{"formula": "HfNI", "sg": "R-3m", "case": "at 300 K", "xc": "ML-r2SCAN+rVV10", "tunnelling percent of conductivity": 0}